LiAg4PbBr7 in I4/m was studied in ML-r2SCAN+rVV10, where its isochoric specific heat capacity (298 K) equals 0.264 kJ/(kg K). Ga6NiSb2 in P-62m was studied in ML-DFT-r2SCAN, where its Im ε_inter at ħω = 5 eV equals 4.89. (SbH4)2PdCl6 in P2_1/c was studied in ML-r2SCAN+rVV10 shifted to the HSE06 gap, where its birefringence (λ = 589 nm) equals 0.214. Within ML-DFT-r2SCAN, La3Mn7Al3Ni5Pt in P4/nmm is found to have a V/N of 16.9 A^3/atom.